Estimates, from a fitted model

# ML-estimated band-gap energy [electron volts]; ML-estimated volume per atom [Å³]; ML-estimated relative permittivity; ML-estimated thermal conductivity [W/(m K)]; ML-estimated highest phonon frequency [cm-1]
Sr0.5TeZn0.5 [Pmn2_1] is 1.82, 30.7, 14, 1.0, 190
Zn0.93Mn0.07S is 3.51, 19.88, 9, 7.4, 340
CuN0.952Cl0.048S0.952O0.952 is 2.52, 15.50, 6.1, 1.7, 1500
In2Bi3S7I is 1.56, 25.4, 44, 0.68, 300
Fe4NiO7 [Pmn2_1] is 1.93, 10.15, 17, 7.7, 680
Cu2SnGeSe4 is 1.22, 23.4, 16, 1.6, 250
YSbPd0.95In0.05 is 0.29, 22.8, 20, 1.7, 190
RbYbMgO3 is 3.96, 14.83, 13, 3.4, 620